Properties predicted by machine learning for materials that may not exist (not first-principles results):

With ML-r2SCAN+rVV10 with HSE06 band edges, we obtain for a nitrogen-on-tellurium substitution (N_Te) in GST124 (GeSb2Te4) (space group R3m, no. 160) (in the growth that favours it most) (remark: further charges may be stable) a formation energy with Fermi level in mid gap of 2.39 eV.
Calculations on VSn2(10-12) surface (space group P6422, no. 181) with ML-r²SCAN yield a surface energy of 0.94 J/m2.
Calculations on amorphous Ti57Al24La13Ta6 oxide with ML-r2SCAN+rVV10 (remark: a learned potential made the glass) yield a density of 4.52 g/cm³.
Calculations on Bi3As21S20 (space group R3c, no. 161) with ML-r2SCAN+rVV10 yield a bulk modulus of 14.8 GPa.
Calculations on MgCdZn2S4 (space group I-42m) with ML-r2SCAN+D4 yield a shear modulus of 24.8 GPa.
Calculations on GdPuF7 (space group P21/c, no. 14) with ML-r²SCAN yield a mean electron effective mass of 38 m_e.
With ML-r²SCAN, we obtain for ordered Cs0.5Rb1.5TiO3 (space group P-1, no. 2) (at 300 K) an isotopically pure lattice thermal conductivity of 0.82 W/(m K).
Calculations on Cs2Ag2TiS4 (space group P42/mcm, no. 132) with ML-r2SCAN+rVV10 (remark: without LO-TO splitting) yield a highest zone-center phonon frequency of 427 cm-1.
Calculations on Si3O4N2H2 (space group I-42d, no. 122) with ML-r2SCAN+rVV10 yield an estimated band gap of 5.51 eV.
With ML-r²SCAN, we obtain for BiGe9(010) surface (space group P21/m, no. 11) a surface energy of 0.77 J/m2.
With ML-r²SCAN, we obtain for a neutral O vacancy in Ca2VO3 (space group Immm) (O-rich) a formation energy of 6.69 eV.
With ML-r2SCAN+U+rVV10, we obtain for ErNi2ScO5 (space group P21/c, no. 14) (at 300 K) an isotopically pure lattice thermal conductivity of 5.3 W/(m K).
With ML-r2SCAN+rVV10, we obtain for ordered Ba0.5Sr0.5PtF6 (space group P3121, no. 152) a mean electron effective mass of 10.9 m_e.
Calculations on P-31c Ti6O(0001) on P63/mmc MoSe2(0001) with ML-r2SCAN+rVV10 (remark: this method failed a lab check) yield a work of separation of 1.74 J/m².
Calculations on a film of marcasite-type NiSb2(101) on orthorhombic SiS2(110) with ML-r2SCAN+rVV10 with HSE06 band edges (remark: this method failed a lab check) yield an electron barrier of 1.43 eV.
Calculations on TiMn8 (space group I4/mmm) with ML-r²SCAN yield an estimated band gap of 0.00 eV.